Estimated by a model fitted to DFT

When Fm-3m TaC(100) on C2/m TaTe2(20-1) is calculated with estimated r²SCAN+rVV10, the ideal work of separation (W_sep) is 0.99 J m-2.

When I4/mmm Bi2O2Te(112) on I4/mmm Sr4As2O(110) is calculated with estimated r²SCAN+rVV10, the ideal work of separation (W_sep) is 1.01 J m-2.

We ran estimated r²SCAN+rVV10 on Pnma GdScO3(001) grown on P6_3/mmc MoSe2(0001) and found that its ideal work of separation (W_sep) is 0.46 J m-2.

When I4_1/amd HfSiO4(110) grown on Fm-3m Li3Sb(100) is calculated with estimated r²SCAN+rVV10, the ideal work of separation (W_sep) is 0.76 J m-2.

We ran estimated r²SCAN+rVV10 on R-3m PdCoO2(01-15) grown on R-3 ZnPtF6(01-12) (remark: this method failed a lab check: work of separation) and found that its ideal work of separation (W_sep) is 1.25 J m-2.

We ran estimated r²SCAN+rVV10 on Pnma NiSi(111) on Cmcm Fe3Al2Si4(001) and found that its ideal work of separation (W_sep) is 3.79 J m-2.

When Pm-3m TiIr3(110) grown on I-42d CuInS2(110) is calculated with estimated r²SCAN+rVV10 (remark: this method failed a lab check: work of separation), the ideal work of separation (W_sep) is 2.85 J m-2.

We ran estimated r²SCAN+rVV10 on Fm-3m NbN(100) grown on P4/nmm LaCuOS(001) (remark: this method failed a lab check: work of separation) and found that its ideal work of separation (W_sep) is 1.34 J m-2.

We ran estimated r²SCAN+rVV10 on I4/mmm HfH2(112) grown on P-3m1 La2O3(0001) (remark: this method failed a lab check: work of separation) and found that its ideal work of separation (W_sep) is 1.74 J m-2.

We ran estimated r²SCAN+rVV10 on P6_3/m Ti3Se4(10-10) grown on Pnma ZrGe(001) and found that its ideal work of separation (W_sep) is 1.46 J m-2.

When Fm-3m Pt(110) grown on Fm-3m Cu(110) is calculated with estimated r²SCAN+rVV10, the ideal work of separation (W_sep) is 4.03 J m-2.

When R-3m LiPb(11-20) grown on P3_121 AlPO4(0001) is calculated with estimated r²SCAN+rVV10 (remark: this method failed a lab check: work of separation), the ideal work of separation (W_sep) is 1.24 J m-2.

When Fm-3m Pd(110) on Fd-3m TiW(100) [bcc (100)] is calculated with estimated r²SCAN+rVV10, the ideal work of separation (W_sep) is 5.31 J m-2.

We ran estimated r²SCAN+rVV10 on P6_3/mmc Os(10-11) grown on Fdd2 PdF4(010) (remark: this method failed a lab check: work of separation) and found that its ideal work of separation (W_sep) is 4.26 J m-2.

When P6_3/mmc Er(0001) grown on P6/mmm NbB2(10-11) is calculated with estimated r²SCAN+rVV10, the ideal work of separation (W_sep) is 3.47 J m-2.

When Cmcm Pd3Te2(021) grown on P4_2/mnm MoO2(101) is calculated with estimated r²SCAN+rVV10, the ideal work of separation (W_sep) is 1.53 J m-2.